Estimates only: a machine-learned model predicted what each named method would give, and no value below is a calculation or measurement. Some random noise has been added.

Property: complex binding energy for neutral defects (positive = bound); system: P on S's site next to Te on S's site in zinc-blende ZnS (F-43m); ML-estimated HSE06 value: about 0.8 eV.
The solute segregation energy (energy with the dopant at its preferred interface site less that with it in the semiconductor) that ML-estimated r²SCAN assigns to the Zr₅Ge₃ (Mn5Si3 type)/Ge(111) interface with a single O interstitial (remark: an idealized interface) is -2.0 eV.
Result for the complex formed by a Ge-on-Al substitution and a Si-on-Al substitution in aluminum nitride (AlN), ML-estimated HSE06 level, binding energy Eb (energy cost of separating the pair) for neutral pair from neutral constituents: about 1.07 eV.
For reference, the ML-estimated r²SCAN+rVV10 relaxed separation work for the Pd(001)-on-HfO₂(111) (baddeleyite structure) interface carrying Si impurities at 5.1e14 cm⁻² (remark: this method failed a lab check: a work of adhesion's change between two substrates) is about 0.77 J/m2.
The ML-estimated r²SCAN prediction for the dopant segregation energy of an extra Hf atom between lattice sites at the Mo (bcc)/SiGe(100) interface (remark: an idealized interface) is -3.1 eV.
In this work, the relaxed interfacial work of separation for the interface between Au(111) and SrO(001) (rock salt structure) containing B at a dose of 8.3e14 cm^-2 (remark: this method failed a lab check: a work of adhesion's change between two substrates) at the ML-estimated r²SCAN+rVV10 level is 1.9 J/m2.
